ML estimates for materials that may not exist (not calculations):

a-Si<sub>0.42</sub>Zr<sub>0.32</sub>Al<sub>0.26</sub>O<sub>1.87</sub> was studied in ML-DFT-r2SCAN (remark: a learned potential made the glass), where its ε<sub>s</sub> equals 9.
Within ML-DFT-r2SCAN, amorphous Ta41P41B18 oxide (remark: a learned potential made the glass) is found to have an ε<sub>s</sub> of 9.